Rough figures, taken from calculations and perturbed at random

compound; system; method; remark; result
monoclinic gallium sesquioxide; C_O–Zn_Ga complex; approximate HSE06; -; (0/3+) level's depth below the conduction band minimum 1.12 eV
alpha-aluminum(III) oxide; N_O–v_Al complex; approximate HSE06; "N_O–v_Al(-4) may not be converged; N_O–v_Al can rearrange into a lower defect"; (4−/3−) level's depth below the conduction band minimum 3.6 eV